Estimates, from a fitted model

Columns: ML-estimated band gap [eV]; ML-estimated Debye θ [kelvins]; ML-estimated heat of formation [eV/atom]
NbK3S4: 3.1, 201, -1.4
GaMgSr2O6: 3.8, 458, -2.5
Sc2Zn2Ge2S5: 1.7, 328, -1.3
BaDyAgSe3: 2.1, 210, -1.7
La2CaGeCl2O5: 5.2, 350, -3.1
WInN3: 1.9, 325, -0.15
NaSb(HfS3)2: 1.7, 232, -1.3
LiAl0.4Cr0.6B14: 1.4, 1170, -0.21
Mg3As0.5P1.5: 1.6, 423, -0.8
KLiSiO3: 7.1, 521, -2.8
SiN: 3.8, 672, -1.2
BaLa2Fe0.05Te3.95: 1.3, 173, -1.8
Cs0.8Li0.2PbTeO3F: 3.5, 179, -1.7
SiPPd: 1.0, 400, -0.47
In2FeS3.7Se0.3: 1.4, 254, -0.69
Be3K2Te4: 2.9, 204, -0.74